Surrogate-model predictions

[ML-HSE06] ferroelectric orthorhombic HfO2, Li on Hf's site next to interstitial Li (remark: shallow levels aren't counted): ε(0/-2) above the valence band maximum = 1.42 eV